Ti5Te4 (110) on a Bi2Te3 (0001) substrate
functional: ML-r2SCAN+rVV10 with HSE06 band edges
remark: this method failed a lab check
Schottky barrier height for holes: 1.09 eV

VIr3 (100) on a KYS2 (10-14) substrate, lattice match 2
functional: ML-r2SCAN+rVV10 with HSE06 band edges
remark: this method failed a lab check
Schottky barrier height for holes: 2.55 eV

P4/mmm TiAl(110) on P-4m2 InGaSb2(100) [zincblende (110)]
functional: ML-r2SCAN+rVV10 with HSE06 band edges
remark: this method failed a lab check
Schottky barrier height for holes: 0.19 eV

Bi2Ir2O7 (110) on a NaBiO3 (0001) substrate
functional: ML-r2SCAN+rVV10 with HSE06 band edges
remark: this method failed a lab check
Schottky barrier height for holes: 3.28 eV

Mo2C (010) on a CaSe (100) substrate
functional: ML-r2SCAN+rVV10 with HSE06 band edges
remark: this method failed a lab check
Schottky barrier height for holes: 2.21 eV

I4/mmm NbPd3(112) on Pnma PbBr2(001)
functional: ML-r2SCAN+rVV10 with HSE06 band edges
remark: this method failed a lab check
Schottky barrier height for holes: 2.79 eV

In (001) on a LaSb5O12 (10-14) substrate
functional: ML-r2SCAN+rVV10 with HSE06 band edges
remark: this method failed a lab check
Schottky barrier height for holes: 3.46 eV

MgAg (100) on a CeO2 (111) substrate
functional: ML-r2SCAN+rVV10 with HSE06 band edges
remark: this method failed a lab check
Schottky barrier height for holes: 2.77 eV

WSi2 (001) on a Ba5Nb4O15 (0001) substrate
functional: ML-r2SCAN+rVV10 with HSE06 band edges
remark: this method failed a lab check
Schottky barrier height for holes: 3.47 eV

Ti2InN (0001) on a rhombohedral MoS2 (0001) substrate
functional: ML-r2SCAN+rVV10 with HSE06 band edges
remark: this method failed a lab check
Schottky barrier height for holes: 0.76 eV

I4/mmm Pa(110) on R-3c In2O3(0001)
functional: ML-r2SCAN+rVV10 with HSE06 band edges
remark: this method failed a lab check
Schottky barrier height for holes: 3.47 eV

Ti5Se4 (100) on a RbHgF3 (110) substrate, lattice match 2
functional: ML-r2SCAN+rVV10 with HSE06 band edges
remark: this method failed a lab check
Schottky barrier height for holes: 2.27 eV

TaIr3 (110) on a BaSrTi2O6 (100) [perovskite (110)] substrate
functional: ML-r2SCAN+rVV10 with HSE06 band edges
remark: this method failed a lab check
Schottky barrier height for holes: 3.02 eV

Pm-3m YAg(110) on R-3m RbTbSe2(10-14), fit 2
functional: ML-r2SCAN+rVV10 with HSE06 band edges
remark: this method failed a lab check; 4f levels left out
Schottky barrier height for holes: 2.23 eV

TmTl (110) on a Cu2SnS3 (010) substrate
functional: ML-r2SCAN+rVV10 with HSE06 band edges
remark: this method failed a lab check; 4f levels left out
Schottky barrier height for holes: 0.76 eV

ZrRh3 (100) on a trigonal La2O3 (0001) substrate
functional: ML-r2SCAN+rVV10 with HSE06 band edges
remark: this method failed a lab check
Schottky barrier height for holes: 3.45 eV

ScPt (111) on a GaF3 (0001) substrate
functional: ML-r2SCAN+rVV10 with HSE06 band edges
remark: this method failed a lab check
Schottky barrier height for holes: 6.59 eV

Ti2O3 (11-20) on an Ag3PS4 (100) substrate, lattice match 2
functional: ML-r2SCAN+rVV10 with HSE06 band edges
remark: this method failed a lab check
Schottky barrier height for holes: 1.67 eV

TbAs (100) on a SrSnO3 (010) substrate
functional: ML-r2SCAN+rVV10 with HSE06 band edges
remark: this method failed a lab check; 4f levels left out
Schottky barrier height for holes: 3.45 eV

Pnma Ni2Si(100) on P4/nmm Bi2OS2(001)
functional: ML-r2SCAN+rVV10 with HSE06 band edges
remark: this method failed a lab check
Schottky barrier height for holes: 1.18 eV

SrMg (110) on a GaF3 (10-14) substrate
functional: ML-r2SCAN+rVV10 with HSE06 band edges
remark: this method failed a lab check
Schottky barrier height for holes: 7.00 eV

bcc W (100) on a Rb2S (110) substrate, lattice match 3
functional: ML-r2SCAN+rVV10 with HSE06 band edges
remark: this method failed a lab check
Schottky barrier height for holes: 2.84 eV

P63/mmc Pt2Si3(0001) on Imma Zn2SnO4(101) [spinel (111)]
functional: ML-r2SCAN+rVV10 with HSE06 band edges
remark: this method failed a lab check
Schottky barrier height for holes: 2.96 eV

TaB2 (10-12) on an In2Si2O7 (010) substrate
functional: ML-r2SCAN+rVV10 with HSE06 band edges
remark: this method failed a lab check
Schottky barrier height for holes: 4.08 eV

PtSi (100) on a Li2CN2 (101) substrate
functional: ML-r2SCAN+rVV10 with HSE06 band edges
remark: this method failed a lab check
Schottky barrier height for holes: 2.61 eV

NbSe2 (0001) on a hexagonal MoS2 (0001) substrate
functional: ML-r2SCAN+rVV10 with HSE06 band edges
remark: this method failed a lab check
Schottky barrier height for holes: 0.28 eV

Ta5Si3 (110) on a rhombohedral GeTe (11-20) substrate
functional: ML-r2SCAN+rVV10 with HSE06 band edges
remark: this method failed a lab check
Schottky barrier height for holes: 0.12 eV

SrSn (010) on a MnTiO3 (10-14) substrate
functional: ML-r2SCAN+rVV10 with HSE06 band edges
remark: this method failed a lab check
Schottky barrier height for holes: 2.78 eV

P21/m HfTe3(001) on Pbcn CaB2O4(001)
functional: ML-r2SCAN+rVV10 with HSE06 band edges
remark: this method failed a lab check
Schottky barrier height for holes: 2.40 eV

Sr2Nb5O9 (001) on a LiBr (100) substrate, lattice match 2
functional: ML-r2SCAN+rVV10 with HSE06 band edges
remark: this method failed a lab check
Schottky barrier height for holes: 3.41 eV

Ti5Si4 (001) on a RbLaO2 (0001) substrate
functional: ML-r2SCAN+rVV10 with HSE06 band edges
remark: this method failed a lab check
Schottky barrier height for holes: 0.92 eV

Pnma PtSi(100) on R3m InGaZnO4(11-20)
functional: ML-r2SCAN+rVV10 with HSE06 band edges
remark: this method failed a lab check
Schottky barrier height for holes: 2.95 eV